Estimates from a network trained on simulations for real and hypothetical materials

zincblende MgS, Cl_S defect / ML-r2SCAN with HSE06 band edges (remark: further charges may be stable) / acceptor ionization energy (0/−) 4.32 eV
HgGa₄As₄S [R3m, No. 160], Ni_Ga defect / ML-r2SCAN+rVV10 with HSE06 band edges (remark: further charges may be stable) / acceptor ionization energy (0/−) 0.23 eV
Cd₂SnO₄ [Cmmm, No. 65], N_O defect / ML-r2SCAN with HSE06 band edges (remark: further charges may be stable) / acceptor ionization energy (0/−) 1.38 eV
Al₂MoO₆ [P4₂/mnm, No. 136], Pd_Mo defect / ML-DD-RSH-CAM (remark: further charges may be stable) / acceptor ionization energy (0/−) 1.32 eV
Ag₂HgGeS₄ [I-42m, No. 121], V_Ge defect / ML-r2SCAN with HSE06 band edges (remark: further charges may be stable) / acceptor ionization energy (0/−) 1.03 eV
KZrSe₂F [P2₁/m, No. 11], V_F defect / ML-DFT-HSE06 (remark: further charges may be stable) / acceptor ionization energy (0/−) 2.31 eV
C₂₄H₁₈Cu₂Br₂N₄O₃ [C2, No. 5], V_H defect / ML-DFT-HSE06 (remark: further charges may be stable) / acceptor ionization energy (0/−) 1.33 eV
Sr2InNbO6 [C2/m], Nb on In's site / ML-DFT-HSE06 (remark: further charges may be stable) / acceptor ionization energy (0/−) 4.52 eV
MgO [Fm-3m, No. 225], Li_Mg defect / ML-DD-RSH-CAM (remark: further charges may be stable) / acceptor ionization energy (0/−) 1.84 eV
LuAl₇Te₁₆O₄₄ [P1, No. 1], Te_Al defect / ML-r2SCAN with HSE06 band edges (remark: further charges may be stable) / acceptor ionization energy (0/−) 2.67 eV
Ga₃AlO₆ [P-1, No. 2], N_O defect / ML-r2SCAN with HSE06 band edges (remark: further charges may be stable) / acceptor ionization energy (0/−) 2.25 eV
HgCd₄Te₅ [R3m, No. 160], Cd_Hg defect / ML-r2SCAN+rVV10 with HSE06 band edges (remark: further charges may be stable) / acceptor ionization energy (0/−) 1.42 eV
BaSr2InO4F [I4/mcm], F vacancy / ML-r2SCAN with HSE06 band edges (remark: further charges may be stable) / acceptor ionization energy (0/−) 4.27 eV
Ra₂Y₂TaZn₃N₇ [P-1, No. 2], V_N defect / ML-DFT-HSE06 (remark: further charges may be stable) / acceptor ionization energy (0/−) 2.55 eV
Si₃O₃N₂ [Cm, No. 8], Al_Si defect / ML-DD-RSH-CAM (remark: further charges may be stable) / acceptor ionization energy (0/−) 2.35 eV
Ag2ZnGeS4 [I-4], F on S's site / ML-DD-RSH-CAM (remark: further charges may be stable) / acceptor ionization energy (0/−) 1.94 eV
Li10Ca2O7 [P-3m1], Ca on Li's site / ML-r2SCAN with HSE06 band edges (remark: further charges may be stable) / acceptor ionization energy (0/−) 5.72 eV
IrSbS₃ [Pnma, No. 62], Ir_Sb defect / ML-DFT-HSE06 (remark: further charges may be stable) / acceptor ionization energy (0/−) 0.78 eV
InVO4 [Cmcm], Cs on O's site / ML-DFT-HSE06 (remark: further charges may be stable) / acceptor ionization energy (0/−) 3.88 eV
Ba₄AgFeO₆ [Cmcm, No. 63], Ag_Ba defect / ML-r2SCAN with HSE06 band edges (remark: further charges may be stable) / acceptor ionization energy (0/−) 0.83 eV
Mg₂VN₃ [Cmc2₁, No. 36], Si_V defect / ML-DFT-HSE06 (remark: further charges may be stable) / acceptor ionization energy (0/−) 0.68 eV
BeZn₇Sb₆TeSe₁₆ [C2/m, No. 12], V_Te defect / ML-r2SCAN with HSE06 band edges (remark: further charges may be stable) / acceptor ionization energy (0/−) 1.03 eV
Mg₃Si₂GeP₆ [P-1, No. 2], V_P defect / ML-r2SCAN with HSE06 band edges (remark: further charges may be stable) / acceptor ionization energy (0/−) 1.31 eV
SrCa4O5 [C2/m], Li on Sr's site / ML-r2SCAN with HSE06 band edges (remark: further charges may be stable) / acceptor ionization energy (0/−) 0.90 eV